formula; symmetry; method; ρ0 × λ [×10⁻¹⁶ Ω m²]
trigonal In₃Zn₄MgLa₄; P3m1, #156; ML-r2SCAN; 38
monoclinic NiSi₂Sb; C2/m, #12; ML-r2SCAN+rVV10; 20
Cu5Ag6Zn; P2/m; ML-r2SCAN; 9
hexagonal Pd₂In₃CuLa₃; P6̄2m, #189; ML-r2SCAN; 23
tetragonal PdPt₂Ti₅Ba₂; P4̄2₁m, #113; ML-r2SCAN; 25
LaZn3Ga3; P21/m; ML-r2SCAN; 22
triclinic GaAlY₆C; P1, #1; ML-r2SCAN; 56
hexagonal AgGaTa; P6̄m2, #187; ML-r2SCAN; 16
HfW15B16; C2; ML-r2SCAN; 15
La8Zn2In; C2/m; ML-r2SCAN; 25
Ni2RuVN; P4222; ML-r2SCAN; 17
cubic Ag₇Cu; Fm3̄m, #225; ML-r2SCAN; 9
tetragonal Pd₉VY₂; P4/mmm, #123; ML-r2SCAN; 25
orthorhombic Au₃PtSr; Cmcm, #63; ML-r2SCAN; 24
Hf4Ag5Ga2; P2/m; ML-r2SCAN; 22
orthorhombic W₂Ir₂₁Zn₂Ti; Cmmm, #65; ML-r2SCAN; 10
orthorhombic RhHfGe₂; Cmcm, #63; ML-r2SCAN; 17
cubic InPtRuSc; F4̄3m, #216; ML-r2SCAN; 46
monoclinic Sn₂Mn₃Li₃; C2/m, #12; ML-r2SCAN; 33
Mg2AgAl7; P-4m2; ML-r2SCAN; 13
orthorhombic In₉Rh₂Ba₃; Immm, #71; ML-r2SCAN; 29
rhombohedral Mo₂Al₄ScY₃La; R3̄m, #166; ML-r2SCAN; 24
hexagonal In₃Cu₂Sc; P6₃/mmc, #194; ML-r2SCAN; 17
tetragonal Al₄PtNi₅; P4/mmm, #123; ML-r2SCAN; 9
monoclinic RuSc₃V₃; P2₁/m, #11; ML-r2SCAN; 28
BaNi2B2; Fddd; ML-r2SCAN; 22
tetragonal CoSnGeSi₂; I4mm, #107; ML-r2SCAN; 20
cubic AuZn₆Sb; Pm3̄, #200; ML-r2SCAN; 15
Pb2CaAsO6; Fm-3m; ML-r2SCAN; 24
Y3Ti4Al6Sn3Pd; P3m1; ML-r2SCAN; 34
rhombohedral Ni₄Co₄ScCa; R3m, #160; ML-r2SCAN; 15
trigonal Pt₄Mg₂Ge₃; P3m1, #156; ML-r2SCAN; 15